Machine-learning estimates, not calculations

hexagonal WC(10-10)/trigonal La<sub>2</sub>O<sub>2</sub>S(01-11) interface / ML-r2SCAN+rVV10 (remark: this method failed a lab check: work of separation) / work per unit area to separate the interface into two free surfaces 1.16 J/m^2
cubic ScPt(110)/hexagonal WSe<sub>2</sub>(0001) interface / ML-r2SCAN+rVV10 (remark: this method failed a lab check: work of separation) / work per unit area to separate the interface into two free surfaces 0.76 J/m^2
Pnma LaAsTe(101) on Fm-3m CsF(100) / ML-r2SCAN+rVV10 / work per unit area to separate the interface into two free surfaces 0.61 J/m^2
cubic LuMg(110)/cubic TiRu(111) interface / ML-r2SCAN+rVV10 / work per unit area to separate the interface into two free surfaces 3.81 J/m^2
C2/m Ni3Sn4(001) on Fd-3m Ge(100) / ML-r2SCAN+rVV10 (remark: this method failed a lab check: work of separation) / work per unit area to separate the interface into two free surfaces 1.85 J/m^2
TiSi<sub>2</sub>(001) (Fddd)/cubic ZrMo<sub>2</sub>(111) interface / ML-r2SCAN+rVV10 / work per unit area to separate the interface into two free surfaces 4.67 J/m^2
C2/m NbAs2(20-1) on I4/mmm Pt2Si(112) / ML-r2SCAN+rVV10 / work per unit area to separate the interface into two free surfaces 2.1 J/m^2
tetragonal Ca<sub>4</sub>Sb<sub>2</sub>O(001)/cubic InSb(100) interface / ML-r2SCAN+rVV10 / work per unit area to separate the interface into two free surfaces 0.71 J/m^2
hexagonal Be(0001)/rhombohedral RbHoO<sub>2</sub>(0001) interface / ML-r2SCAN+rVV10 (remark: this method failed a lab check: work of separation) / work per unit area to separate the interface into two free surfaces 0.43 J/m^2
rock salt-type SrO(001)–Sr(111) interface / ML-r2SCAN+rVV10 (remark: this method failed a lab check: a work of adhesion's change between two substrates) / reversible work per unit area to separate the interface into two free surfaces 0.58 J/m^2
hexagonal LaGa<sub>2</sub>(0001)/trigonal SrMg<sub>2</sub>Bi<sub>2</sub>(10-11) interface / ML-r2SCAN+rVV10 (remark: this method failed a lab check: work of separation) / work per unit area to separate the interface into two free surfaces 1.15 J/m^2
trigonal V<sub>6</sub>C<sub>5</sub>(0001)/cubic Yb(111) interface / ML-r2SCAN+rVV10 / work per unit area to separate the interface into two free surfaces 3.07 J/m^2
C2/m TaSb2(10-1) on P4/mmm TaRu(101) / ML-r2SCAN+rVV10 / work per unit area to separate the interface into two free surfaces 2.43 J/m^2
trigonal Ni<sub>2</sub>In<sub>3</sub>(10-10)/C15 YRh<sub>2</sub>(110) interface / ML-r2SCAN+rVV10 / work per unit area to separate the interface into two free surfaces 3.19 J/m^2
hexagonal Pm(0001)/hexagonal WS<sub>2</sub>(0001) interface / ML-r2SCAN+rVV10 (remark: this method failed a lab check: work of separation) / work per unit area to separate the interface into two free surfaces 1.41 J/m^2
cubic ZnS(100)/sulvanite-type Cu<sub>3</sub>VSe<sub>4</sub>(100) interface / ML-r2SCAN+rVV10 / work per unit area to separate the interface into two free surfaces 1 J/m^2